Estimates for ideal, clean interfaces

When P63/mmc LiNbO2(0001) on Fm-3m MgO(100) is calculated with ML-r2SCAN+rVV10, the work of separation is 0.84 J/m².